These calculated values have been blurred a little, so none is exact

monoclinic HfO2, Ba_Hf-F_O complex by approximate HSE06 => binding energy (positive if they attract) (Ba_Hf(-2) + F_O(-1) → Ba_Hf–F_O(-3)) 1 eV